{"compound": "Sn(100)/Pt2Si(101) interface", "method": "ML-r²SCAN+rVV10", "remark": "this method failed a lab check", "work of separation [J/m²]": 1.93}
{"compound": "Ta(110)/HfSiO4(101) interface", "method": "ML-r²SCAN+rVV10", "remark": "this method failed a lab check", "work of separation [J/m²]": 1.91}
{"compound": "Ag(001)/SrSnO3(001) interface", "method": "ML-r²SCAN+rVV10", "remark": "this method failed a lab check", "work of separation [J/m²]": 1.08}
{"compound": "CuPd(110)/Nb2O5(100) interface", "method": "ML-r²SCAN+rVV10", "remark": "this method failed a lab check", "work of separation [J/m²]": 1.05}
{"compound": "Sn(100)/LiF(110) interface", "method": "ML-r²SCAN+rVV10", "remark": "this method failed a lab check", "work of separation [J/m²]": 0.34}
{"compound": "Cu(001)/anatase-structured TiO2(001) interface", "method": "ML-r²SCAN+rVV10", "remark": "this method failed a lab check", "work of separation [J/m²]": 1.20}
{"compound": "Pt(001)/SnO2(100) interface", "method": "ML-r²SCAN+rVV10", "remark": "this method failed a lab check", "work of separation [J/m²]": 1.48}
{"compound": "Co(0001)/Sr-ended SrHfO3(101) interface", "method": "ML-r²SCAN+rVV10", "remark": "this method failed a lab check", "work of separation [J/m²]": 1.28}
{"compound": "Li(110)/Sc-ended ScB2(11−21) interface", "method": "ML-r²SCAN+rVV10", "remark": "this method failed a lab check", "work of separation [J/m²]": 1.52}
{"compound": "Rh(111)/corundum-structured Al2O3(0001) interface", "method": "ML-r²SCAN+rVV10", "remark": "this method failed a lab check", "work of separation [J/m²]": 1.30}
{"compound": "TiAl(101)/W-ended WC(0001) interface", "method": "ML-r²SCAN+rVV10", "remark": "this method failed a lab check", "work of separation [J/m²]": 4.58}
{"compound": "Zr(0001)/ZrC(110) interface", "method": "ML-r²SCAN+rVV10", "remark": "this method failed a lab check", "work of separation [J/m²]": 4.72}